These calculated values have been blurred a little, so none is exact

We ran approximate HSE06 on the Lu-Nb pair (Lu_Hf–Nb_Hf) in monoclinic hafnium oxide (space group P2_1/c, #14) and found that its transition level above valence band (+1/0) is 0.36 eV.